Properties predicted by machine learning for materials that may not exist.

Formula  Space group  Method  Result
C₁₆H₁₆Te₂  P2₁/c, No. 14  ML-r2SCAN+rVV10  c-axis hole effective mass 2.18 m_e
Ra₂SiO₄  P3̄m1, No. 164  ML-r2SCAN+SOC  valence-band spin-splitting coefficient α 0.0000 eV Å
SrGeWO₆  P3̄1c, No. 163  ML-r2SCAN+SOC  CB spin-splitting coefficient α 0.0000 eV Å
Si₂Se₃  Cc, No. 9  ML-r2SCAN+rVV10  transverse sound velocity 1.68 km s⁻¹